Surrogate-model predictions

Q: What does ML-estimated r²SCAN+rVV10 give for FeSi(110) (P213) on MgI2(01-11) (P-3m1)?
A: The work per unit area to separate the interface into two free surfaces is 0.5 J/m^2.

Task: estimate the ML-estimated r²SCAN+rVV10 result for ScSe(100) (Fm-3m) on KHgF3(110) (Pm-3m) (remark: this method failed a lab check: work of separation).
Answer: work per unit area to separate the interface into two free surfaces 3.1 J/m^2

Q: What does ML-estimated r²SCAN+rVV10 give for ZrO2(111) (Fm-3m) on AlF3(0001) (R-3c)?
A: The work per unit area to separate the interface into two free surfaces is 1.1 J/m^2.

Task: estimate the ML-estimated r²SCAN+rVV10 result for Pnma SrHfO3(001) on I4/mmm K2MgH4(001).
Answer: work per unit area to separate the interface into two free surfaces 0.4 J/m^2